Within an ML model of an optimally tuned hybrid with spin-orbit coupling, MgInGa2Ge4N7 [Pmn2_1] is found to have an estimated band gap of 2.2 eV. SrTi2O5 [Cmmm] was studied in ML-DFT-r2SCAN, where its hole mass equals 1.8 m_e. Within ML-DFT-r2SCAN, BaLa3LuHf3O13 [P2_1] is found to have a shear modulus of 82 GPa. the interface of In0.5Al0.0625Ga0.4375As with AlxGa1−xP (x = 0.125) on a (001) GaAs substrate was studied in ML-HSE06+SOC (remark: this method failed a lab check), where its CBM of Al0.125Ga0.875P relative to In0.5Al0.0625Ga0.4375As equals 0.3 eV.